Surrogate-model predictions for possibly hypothetical materials (not first-principles results).

When Co3 Ga1 Zr2(11-20) surface [P63/mmc, #194] is calculated with ML-DFT (r2SCAN), the adsorption energy of OOH calculated with the r²SCAN functional is 1.75 eV.
When Ru3 V1(105) surface [I4mm, #107] is calculated with ML-RPBE, the E_ads(N) from RPBE is -1.29 eV.
We ran an ML model of the study of adsorption in HSE06+D4 (starting from r2SCAN's structures) on a (001) slab of CaIn2O4 (calcium indate) [Pnma, #62] and found that its energy of adsorption of CO from the D4-corrected HSE06 hybrid functional is -0.50 eV.
When ordered GaTe1.5S4.5(100) surface [Pnma, #62] is calculated with an ML model of the study of adsorption in HSE06 (starting from r2SCAN's structures), the HSE06 adsorption energy of H2O is -0.41 eV.
We ran ML-DFT (r2SCAN) on Al1 Ni14 Rh1(001) surface [Pmmm, #47] and found that its adsorption energy of NH2 calculated with the r²SCAN functional is -0.62 eV.
We ran ML-RPBE on Ga2 La1 Rh3(11-20) surface [P6/mmm, #191] and found that its E_ads(S) from RPBE is -2.05 eV.
When Ta3 W1(110) surface [Fm-3m, #225] is calculated with an ML model of the study of adsorption in HSE06 (starting from r2SCAN+rVV10's structures), the adsorption energy E_ads of S at the HSE06 level is -3.45 eV.
We ran ML-RPBE on the (001) surface of GdFe2GeC [Cmcm] and found that its E_ads(O) from RPBE is -1.53 eV.
We ran an ML model of the study of adsorption in HSE06+D4 (starting from r2SCAN's structures) on Au1 Ge1 N2 V4(10-13) surface [P-6m2, #187] and found that its energy of adsorption of CO from the D4-corrected HSE06 hybrid functional is -1.94 eV.
When ordered LiIn0.5Al0.5S2(100) surface [I-4, #82] is calculated with an ML model of the study of adsorption in HSE06 (starting from r2SCAN's structures), the adsorption energy E_ads of S at the HSE06 level is -0.25 eV.
We ran an ML model of the study of adsorption in HSE06 (starting from r2SCAN's structures) on the (021) surface of Ra2LaReO6 [P-1] and found that its HSE06 adsorption energy of OH is -1.38 eV.
When the (001) surface of La2Au2Ga2C [C2/m] is calculated with ML-RPBE, the E_ads(H) from RPBE is -0.18 eV.
We ran an ML model of the study of adsorption in HSE06+D4 (starting from r2SCAN+rVV10's structures) on the (20-1) surface of K3La2AcS6 [C2/m] and found that its ΔE_O* (HSE06+D4) is 1.38 eV.
We ran ML-DFT (r2SCAN) on Ni2 P2 Ti1(112) surface [P4/mmm, #123] and found that its adsorption energy of HCOO calculated with the r²SCAN functional is -2.17 eV.
We ran an ML model of the study of adsorption in HSE06+D4 (starting from r2SCAN's structures) on the (11-20) surface of Sr4RuO6 [R-3c] and found that its energy of adsorption of OH from the D4-corrected HSE06 hybrid functional is -0.41 eV.
When the (105) surface of HfNbAs [I4/mmm] is calculated with ML-RPBE, the ΔE_CO* (RPBE) is -2.28 eV.
We ran ML-BEEF-vdW, on RPBE's structures on the (310) surface of Sr8Pt2Au [C2/m] and found that its H adsorption energy (BEEF-vdW) is -0.55 eV.
When B1 Ti2(211) surface [I4/mcm, #140] is calculated with ML-RPBE, the E_ads(N) from RPBE is -2.79 eV.
When Ag1 Se1 Y2(100) surface [Cmcm, #63] is calculated with ML-RPBE, the E_ads(N) from RPBE is -1.16 eV.
When C1 Nb1 Ti1(0001) surface [R-3m, #166] is calculated with ML-RPBE, the E_ads(H) from RPBE is -1.21 eV.
When Co4 Ge7 Ti4(100) surface [I4/mmm, #139] is calculated with ML-DFT (r2SCAN), the F adsorption energy (r2SCAN) is -2.12 eV.
We ran ML-BEEF-vdW, on RPBE's structures on La2 Pt1 Si2(001) surface [C2/m, #12] and found that its S adsorption energy (BEEF-vdW) is -2.50 eV.
When Gd2 In1 Ni2(112) surface [Immm, #71] is calculated with ML-RPBE, the ΔE_H2O* (RPBE) is -0.51 eV.
When Cs6 Li3 Na6 P17(0001) surface [R3, #146] is calculated with ML-DFT (r2SCAN), the adsorption energy of NH3 calculated with the r²SCAN functional is -0.67 eV.